# Estimates from a network trained on simulations for known or invented materials (not first-principles results)

We ran ML-r²SCAN on Sb6Fe2SnS8 [P-4m2] (at 300 K) and found that its four-phonon scattering as a percentage of all scattering of heat-carrying phonons is 12.